Predictions of a model fitted to DFT (not calculations)

crystal  space group  case  theory  formation energy of a pair of neighbouring anti-site defects [eV]
SrRh$_2$Si (strontium rhodium silicide)  P6$_3$/mmc, No. 194  silicon–rhodium anti-site defect pair, charge: 0  ML-DFT (r2SCAN)  2.09
HfNi$_{19}$Ge$_8$ (hafnium nickel germanide)  P2$_1$2$_1$2$_1$, No. 19  nickel–germanium anti-site defect pair, charge: 0  ML-DFT (r2SCAN)  1.34
Sr$_{11}$ZrNbSi$_{10}$ (strontium zirconium niobium silicide)  C2/m, No. 12  zirconium–strontium anti-site defect pair, charge: 0  ML-DFT (r2SCAN)  1.40
C$_{20}$H$_{20}$AsF$_6$O$_4$S$_{12}$  P-1, No. 2  fluorine–carbon anti-site defect pair, charge: 0  ML-r²SCAN+rVV10  1.74
Mg4Zr2In3Pt4  I4/mmm  Mg and Pt on each other's sites, charge: 0  ML-DFT (r2SCAN)  1.45
K$_4$MnBr$_6$ (potassium manganese bromide)  R-3c, No. 167  potassium–manganese anti-site defect pair, charge: 0  ML-r²SCAN+rVV10  1.11
Mg-Ga compound Mg$_{15}$Ga  P-6m2, No. 187  gallium–magnesium anti-site defect pair, charge: 0  ML-DFT (r2SCAN)  -0.01
WTaNaS₄  Pmmn  W–Na antisite pair, charge: 0  ML-r²SCAN+rVV10  5.45
CoB$_{12}$S$_{11}$O$_{54}$  P1, No. 1  sulfur–cobalt anti-site defect pair, charge: 0  ML-DFT (r2SCAN)  3.43
Nb3W2Si3C  P63/mcm  C and Si on each other's sites, charge: 0  ML-DFT (r2SCAN)  4.51
La-Ru-Sn compound LaRuSn  C2/m, No. 12  lanthanum–ruthenium anti-site defect pair, charge: 0  ML-DFT (r2SCAN)  3.07
RaSO$_4$  I4$_1$/a, No. 88  radium–sulfur anti-site defect pair, charge: 0  ML-DFT (r2SCAN)  8.12